Formula & Symmetry & System & Method & Remark & Result \\
\hline
Zn4PdO5 & Cm & (010) surface, from the bulk band edges & ML-r²SCAN & - & ionization energy 5.30 eV \\
Mo$_2$SeS$_3$ & P3m1 & interstitial H atom & ML-DD-RSH-CAM & further charges may be stable & (+/0) CTL above the VBM 0.98 eV \\
InAlP$_2$(001) contacted by Pt$_5$Ga$_3$ & - & - & ML-r²SCAN & - & interface energy 0.44 J m-2 \\
junction between sodium antimonate and KTa$_{0.25}$Nb$_{0.75}$O$_3$, (001) orientation, at the in-plane lattice constant of SrTiO$_3$ & - & - & an ML model of a dielectric-dependent hybrid + spin-orbit coupling & this method failed a lab check & valence band discontinuity ΔE$_v$ (positive if higher in NaSbO$_3$) -0.70 eV \\
Cu2ZnGeTe4 & I-4 & Co on Cu's site & ML-r2SCAN+rVV10 with HSE06 band edges & further charges may be stable & (+/0) CTL above the VBM 0.29 eV \\
Cu$_2$CdGeTeSe$_3$ & Cm & Mn-on-Cu substitution & ML-r2SCAN+rVV10 with HSE06 band edges & further charges may be stable & (+/0) CTL above the VBM 0.73 eV \\
AgScGa$_4$Te$_8$ & P$\bar{1}$ & - & ML-r2SCAN+rVV10 & - & E$_f$ -0.51 eV per atom \\
MnV$_5$Cl$_{12}$ & P$\bar{3}$m1 & - & ML-r2SCAN+U & - & estimated bandgap energy 3.00 eV \\